Machine-learned estimates follow: all values approximate what the named method would give, and none is a calculation or measurement. Some random noise has been added.

Q: What is the ML-r2SCAN work of adhesion (energy per area to part the interface into relaxed surfaces, leaving the impurity where the energy is lower) for Au(001) on β-YF3-type YF3(111) with 10.1 C atoms per square nanometre where the two meet (remark: not checked against measurements)? A: 0.0 J/m².
ML-r2SCAN | Cu3Au(111) in contact with SrO(001) (rock salt structure) across an interface containing a sheet density of 1.3e15 B atoms per cm² (remark: not checked against measurements) | relaxed work of separation (impurity left on the energetically preferred surface) | about 1.5 J/m²
Within the ML-r2SCAN approximation, the separation energy per unit area (after relaxation, impurity kept on the side that minimizes the energy) for W(110) deposited over a sheet density of 7.3e14 Mn atoms per cm² on WO2(111) (tugarinovite structure) (remark: not checked against measurements) takes the value 2.3 J/m².
Entry for Ir(001)/β-gallia-type Al2O3(100) with 10.7 atoms of Zr per square nanometre between film and substrate (remark: this method failed a lab check: a work of adhesion's change between two substrates): ML-r2SCAN+rVV10 relaxed work of separation (impurity left on the energetically preferred surface) = 1.8 J/m².
Based on ML-r2SCAN, the work of separation for the In(101)-on-ZrO2(101) (tetragonal zirconia structure) interface carrying 2.6e14 O atoms per square centimetre (remark: not checked against measurements) is estimated at 1.07 J/m2.
According to ML-r2SCAN, the relaxed interfacial work of separation for the Ta(110)-on-MgO(110) (rock salt structure) interface carrying O at an areal density of 6.9 nm^-2 (remark: not checked against measurements) equals 1.5 J/m2.
Within ML-r2SCAN+rVV10, the work of separation (relaxed separated slabs minus the joined interface, per unit area, with the impurity on its preferred side) for the Pt(111)/B-ended ReB2(0001) (rhenium diboride structure) stack with H at 5.9 atoms per nm² between the layers (remark: this method has passed no lab check, and failed one on pairs that react) comes to 3.18 J/m².
The ML-r2SCAN value of the film-substrate work of separation (including relaxation, with the impurity remaining on the surface where it is more stable) for the interface between W(110) and IrO2(100) (rutile structure) containing 0.83 ML of Al (remark: not checked against measurements) is about 2.3 J/m².
Method: ML-r2SCAN; property: separation energy per unit area (after relaxation, impurity kept on the side that minimizes the energy); structure: the W(110)-on-WSi2(110) (molybdenum disilicide structure) interface carrying Mg at 0.85 monolayer coverage (remark: not checked against measurements); value: 2.5 J/m2.
ML-r2SCAN predicts the relaxed film-substrate work of separation for a layer of Sc(0001) on a substrate of ζ-Fe2N-type W2C(111) with Cr at a dose of 1.2e15 cm^-2 sandwiched between them (remark: not checked against measurements) to be 4.1 J/m².
Next is Pd(111) on polar orthorhombic hafnia-type ZrO2(210) with an amount of F equivalent to 0.94 ML between them (remark: not checked against measurements), where ML-r2SCAN puts the work of separation after relaxation at about 1.0 J/m².
The ML-r2SCAN functional places the work of separation after relaxation for Cr(110)/tungsten carbide-type TaN(10-10) with S impurities at 1.1e15 cm⁻² between film and substrate (remark: not checked against measurements) at about 0.1 J/m2.
This section concerns the Au(001)-on-β-gallia-type Ga2O3(010) interface carrying a sheet density of 1.1e15 F atoms per cm² (remark: not checked against measurements), whose separation energy per unit area (after relaxation, impurity kept on the side that minimizes the energy) in ML-r2SCAN is 1.19 J/m².
